{"compound": "Sr3IrAl3Ge2", "space_group": "P-62m", "method": "ML-r2SCAN", "worst-axis ρ_0λ [×10⁻¹⁶ Ω m²]": 25.2}
{"compound": "orthorhombic MgGa₁₁Co₁₄Rh₆", "space_group": "Pmmm, #47", "method": "ML-r2SCAN", "worst-axis ρ_0λ [×10⁻¹⁶ Ω m²]": 32.6}
{"compound": "orthorhombic SrCaRh", "space_group": "Pmma, #51", "method": "ML-r2SCAN", "worst-axis ρ_0λ [×10⁻¹⁶ Ω m²]": 42.6}
{"compound": "orthorhombic Sr₂GaIr", "space_group": "Pnma, #62", "method": "ML-r²SCAN+rVV10", "worst-axis ρ_0λ [×10⁻¹⁶ Ω m²]": 54}
{"compound": "hexagonal Hf₂PtAl₃", "space_group": "P6₃/mmc, #194", "method": "ML-r2SCAN", "worst-axis ρ_0λ [×10⁻¹⁶ Ω m²]": 24.0}
{"compound": "orthorhombic Pb₂TiO₃", "space_group": "Cmcm, #63", "method": "ML-r²SCAN+U", "worst-axis ρ_0λ [×10⁻¹⁶ Ω m²]": 233}
{"compound": "tetragonal Mg₂TaPt₉", "space_group": "P4/mmm, #123", "method": "ML-r2SCAN", "worst-axis ρ_0λ [×10⁻¹⁶ Ω m²]": 17.1}
{"compound": "trigonal La₄Y₄CdP₃S₃", "space_group": "P3̄m1, #164", "method": "ML-r2SCAN", "worst-axis ρ_0λ [×10⁻¹⁶ Ω m²]": 73}
{"compound": "orthorhombic ZrIrHg", "space_group": "Cmcm, #63", "method": "ML-r2SCAN", "worst-axis ρ_0λ [×10⁻¹⁶ Ω m²]": 31.2}
{"compound": "monoclinic Hf₄Fe₂Ga₅", "space_group": "P2/m, #10", "method": "ML-r2SCAN", "worst-axis ρ_0λ [×10⁻¹⁶ Ω m²]": 32.3}
{"compound": "tetragonal ZrCu₂Ag", "space_group": "P4/mmm, #123", "method": "ML-r2SCAN", "worst-axis ρ_0λ [×10⁻¹⁶ Ω m²]": 14.2}
{"compound": "hexagonal TiZrGeC", "space_group": "P6̄m2, #187", "method": "ML-r2SCAN", "worst-axis ρ_0λ [×10⁻¹⁶ Ω m²]": 18.6}
{"compound": "tetragonal LaSc₃Al₆Cu₂", "space_group": "P4₂/nmc, #137", "method": "ML-r2SCAN", "worst-axis ρ_0λ [×10⁻¹⁶ Ω m²]": 32.9}
{"compound": "CaYRh3", "space_group": "P3m1", "method": "ML-r²SCAN+rVV10", "worst-axis ρ_0λ [×10⁻¹⁶ Ω m²]": 31.8}
{"compound": "orthorhombic Cu₂In₂Al", "space_group": "Pmmn, #59", "method": "ML-r2SCAN", "worst-axis ρ_0λ [×10⁻¹⁶ Ω m²]": 23.2}
{"compound": "tetragonal PdMn₂Zn₅", "space_group": "I4/mmm, #139", "method": "ML-r2SCAN", "worst-axis ρ_0λ [×10⁻¹⁶ Ω m²]": 16.2}
{"compound": "hexagonal Sc₂NiAu₃", "space_group": "P6₃/mmc, #194", "method": "ML-r2SCAN", "worst-axis ρ_0λ [×10⁻¹⁶ Ω m²]": 16.8}
{"compound": "Sr5Al3Sn3Pt3", "space_group": "R3m", "method": "ML-r2SCAN", "worst-axis ρ_0λ [×10⁻¹⁶ Ω m²]": 76}
{"compound": "TiMo3Sn4", "space_group": "R-3m", "method": "ML-r2SCAN", "worst-axis ρ_0λ [×10⁻¹⁶ Ω m²]": 29.4}
{"compound": "monoclinic Mn₂Al₁₁Cu₃Ni₆Au₁₂", "space_group": "Cm, #8", "method": "ML-r2SCAN", "worst-axis ρ_0λ [×10⁻¹⁶ Ω m²]": 24.3}
{"compound": "tetragonal Y₂AgAu₃", "space_group": "P4mm, #99", "method": "ML-r2SCAN", "worst-axis ρ_0λ [×10⁻¹⁶ Ω m²]": 20.1}
{"compound": "HfCrNi2", "space_group": "Cmm2", "method": "ML-r2SCAN", "worst-axis ρ_0λ [×10⁻¹⁶ Ω m²]": 32.0}
{"compound": "monoclinic Sr₃Rh₂Sn₄", "space_group": "C2/m, #12", "method": "ML-r2SCAN", "worst-axis ρ_0λ [×10⁻¹⁶ Ω m²]": 46.6}
{"compound": "triclinic Tb₂Pd₉Ge₃", "space_group": "P1, #1", "method": "ML-r2SCAN", "worst-axis ρ_0λ [×10⁻¹⁶ Ω m²]": 31.7}
{"compound": "Ir3GeB", "space_group": "Cmcm", "method": "ML-r2SCAN", "worst-axis ρ_0λ [×10⁻¹⁶ Ω m²]": 33.0}
{"compound": "La3ScPd2", "space_group": "P4/mmm", "method": "ML-r2SCAN", "worst-axis ρ_0λ [×10⁻¹⁶ Ω m²]": 25.9}
{"compound": "hexagonal Zr₇Sc₂NbAs₄", "space_group": "P6̄2m, #189", "method": "ML-r2SCAN", "worst-axis ρ_0λ [×10⁻¹⁶ Ω m²]": 39.8}
{"compound": "orthorhombic Sc₁₂Ga₂CuMo", "space_group": "Pma2, #28", "method": "ML-r2SCAN", "worst-axis ρ_0λ [×10⁻¹⁶ Ω m²]": 57}
{"compound": "rhombohedral HfZrMnRh", "space_group": "R32, #155", "method": "ML-r2SCAN", "worst-axis ρ_0λ [×10⁻¹⁶ Ω m²]": 31.0}
{"compound": "orthorhombic WRu₂Ir", "space_group": "Pmmn, #59", "method": "ML-r2SCAN", "worst-axis ρ_0λ [×10⁻¹⁶ Ω m²]": 12.2}
{"compound": "Ca6Pt2Sn", "space_group": "Immm", "method": "ML-r2SCAN", "worst-axis ρ_0λ [×10⁻¹⁶ Ω m²]": 53}
{"compound": "hexagonal V₂NiB", "space_group": "P6₃/mmc, #194", "method": "ML-r2SCAN", "worst-axis ρ_0λ [×10⁻¹⁶ Ω m²]": 15.0}